Estimates, from a fitted model

Columns: ML-estimated index n; ML-estimated Debye temperature [kelvins]; ML-estimated heat conductivity [W/(m K)]; ML-estimated nanoindentation hardness [GPa]; ML-estimated band gap [electron volts]
Ga₂MgPt₂O₁₄Na₁₂ is 1.86 429 2.0 4.13 2.46
PdCoGd₂O₆ is 2.69 379 3.7 9.9 1.32
KPrEuH2O2 is 2.24 296 2.3 3.71 1.40
HgBa2Ca0.94Co0.06Cu2O6.22 is 2.63 316 1.8 4.93 1.31
Cu₃MnBa₆H₁₈O₂₀ is 1.77 318 1.7 3.00 2.55
BaRb₂H₁₈S₂O₁₇ is 1.47 292 0.78 0.82 6.58
SrH₂O₂ is 1.58 337 8 2.54 6.17
AuLa₃O₆ is 2.18 335 2.6 7.1 2.62
Li₂Cl is 1.66 386 28 0.54 4.27
Hg3Ag2Se4 is 3.01 138 0.43 0.52 0.72
Ca₀.₆₉Cd₀.₃₁F₂ is 1.47 421 3.1 1.94 8.53
Cr₅TlTe₈ is 4.10 189 1.2 2.64 0.18
Ho2Te0.97Se0.03O2 is 2.55 274 3.6 5.2 2.11
TlKS (C2/m, No. 12) is 2.36 142 1.0 0.445 1.87
Hg₃LuRb₇S₈ is 2.07 156 0.51 0.92 2.58
Li2MgF4 is 1.36 582 5.7 2.39 11.78
Pb₀.₈Zn₀.₂F₂ is 1.78 224 0.8 1.63 5.29
BaZnSnF6 is 1.63 267 1.0 2.33 5.12
K2Fe2Mo3O12 is 1.86 283 2.2 3.82 1.98
B₁₂PbO₂₀ is 1.66 507 5.4 8.5 3.73
Mo₄Sr₇O₁₉ (C2/m, No. 12) is 1.89 341 2.0 4.17 3.84
SrLi₂F₄ is 1.40 448 2.9 1.53 11.14
VSb2PCl14 is 1.89 151 0.66 0.87 2.45
SrH₃CO₃ is 1.61 361 1.5 1.77 4.98
Sc₂Li₂BaSi₂O₉ is 1.80 573 2.9 8.3 6.13
NaBrO2 is 1.67 236 1.7 1.27 2.98
PbAg₂O₃ is 2.63 181 1.5 2.01 1.15
Cd3SiO4Cl2 is 1.86 291 2.4 2.85 4.00
AuSb₂OBr₁₄ is 2.39 108 0.60 0.85 1.43
LiZnFeCl6 (P42/mnm) is 1.89 234 1.7 1.36 2.55
MnCl₄O₁₂ is 1.73 242 2.0 1.48 3.23
ZnSr₂C₂S₇ is 2.08 267 1.0 1.99 3.61